Predictions of a model fitted to DFT (not first-principles results)

With ML-r²SCAN+rVV10, we obtain for non-crystalline GeAsSe (atomic ratio Ge:As:Se = 17:10:73) (remark: a learned potential made the glass) a density of 4.20 g/cm³.

Calculations on amorphous Sn44Al29Si27 oxide with ML-r²SCAN+rVV10 (remark: a learned potential made the glass) yield a density of 4.52 g/cm³.